Surrogate-model predictions

ML-HSE06 run on monoclinic HfO2, interstitial F beside C substituting for Hf (remark: shallow levels aren't counted) finished: E(-1/-3) − E_VBM = 4.48 eV